Machine-learning estimates, not calculations

Calculations on a film of tetragonal platinum(II) sulfide (001) on orthorhombic calcium sulfate (010) with ML-r2SCAN+rVV10 yield a work of separation of 0.39 J/m².